Estimated by a model fitted to DFT

ML-estimated HSE06 run on monoclinic HfO2, Re on Hf's site next to Si on Hf's site finished: energy released by the reaction Re_Hf(0) + Si_Hf(0) → Re_Hf–Si_Hf(0) = 0.13 eV
ML-HSE06 run on rutile GeO2, Sr_Ge-H_i pair finished: binding energy in the neutral charge state = 3.74 eV
estimated HSE06 run on β-Ga2O3, Ba replacing a Ga atom next to a S_O substitution finished: neutral-state association energy = 0.67 eV
estimated HSE06 run on HfZrO4 (Pc), one Sc atom in place of a host Hf atom immediately neighbouring the Ta_Zr substitutional defect, an ordered alloy finished: binding energy (positive if they attract) (Sc_Hf(0) + Ta_Zr(+1) → Sc_Hf–Ta_Zr(+1)) = 0.08 eV
ML-estimated HSE06 run on C-type Y2O3, C replacing an O atom paired with Zr on the Y site finished: binding energy (positive if they attract) (C_O(+6) + Zr_Y(+1) → C_O–Zr_Y(+7)) = -1.27 eV
estimated HSE06 run on wurtzite AlN (P63mc), Sn on the Al sublattice next to the In_Al substitutional defect finished: charge-conserving binding energy for In_Al(0) + Sn_Al(-1) → In_Al–Sn_Al(-1) = 0.12 eV
estimated HSE06 run on crystalline InGaZnO4, with Ga and Zn ordered in rows, one Mn atom in an interstitial position as a nearest neighbour of substitutional W on the In site finished: binding energy (positive if they attract) (W_In(+1) + Mn_i(0) + e⁻ → W_In–Mn_i(0)) = 0.59 eV
ML-estimated HSE06 run on beta-SiC, Fe on the C sublattice adjacent to a single Cl atom replacing C finished: binding energy evaluated at the valence band's top = -1.76 eV
surrogate HSE06 run on silicon, P on Si's site next to Y on Si's site finished: binding energy (positive if they attract) (P_Si(+1) + Y_Si(-1) → P_Si–Y_Si(0)) = 1.12 eV
estimated HSE06 run on α-Al2O3 (R-3c), P_O substitutional defect in the first coordination shell of substitutional Sn on the Al site finished: energy gain upon P_O(-1) + Sn_Al(-1) → P_O–Sn_Al(-2) = 0.4 eV
ML-predicted HSE06 run on 2H-MoS2 (P63/mmc), Re-on-Mo substitution adjacent to the F_i defect finished: equilibrium binding energy at mid-gap = 0.35 eV
ML-estimated HSE06 run on monoclinic ZrO2, nearest-neighbor pair of an extra, interstitial Li atom and substitutional Ga on the Zr sublattice finished: binding energy (positive if they attract) (Fermi level at the host's own trapped hole's level) = 0.38 eV
surrogate HSE06 run on h-BN (P63/mmc), S occupying one N site immediately neighbouring As occupying one B site finished: binding energy with the Fermi level at mid-gap = 0.96 eV
ML-HSE06 run on In0.5Ga0.5As, with In and Ga in alternate (001) planes (the real alloy is mostly random), Be on Ga's site next to interstitial Mn finished: charge-neutral pair binding energy = 1.14 eV
ML-HSE06 run on β-Si3N4 (P63/m), Fe_Si-La_Si pair finished: binding energy (positive if they attract) (Fe_Si(-1) + La_Si(0) → Fe_Si–La_Si(-1)) = 0.74 eV
ML-estimated HSE06 run on wurtzite GaN, Fe_i-O_i pair finished: reaction energy gain for Fe_i(+1) + O_i(-2) → Fe_i–O_i(-1) = 1.64 eV